formula & space group & method & result \\
\hline
Ti$_2$VP & P2$_1$/m & ML-r2SCAN meta-GGA & permittivity at 633 nm (ε2) 24 \\
La$_{24}$Fe$_7$NiN$_4$O$_4$ & Fmm2 & ML-r2SCAN meta-GGA & rms Fermi velocity 1.6 ×10⁵ m/s \\
In$_2$Fe$_6$Ge$_3$C$_2$ & Cmm2 & ML-r2SCAN meta-GGA & lead of parallel spins over the best other order -44 meV per magnetic atom \\
Al$_2$FeCl$_6$F$_3$ & P1 & ML-HSE06 hybrid DFT & reflectance below the gap 0.060 \\